At the ML-r2SCAN+rVV10 level, CdAl2Te4 (I-4, #82) (temp. 300 K) shows a four-phonon share of heat-carrying phonon scattering in per cent of 9.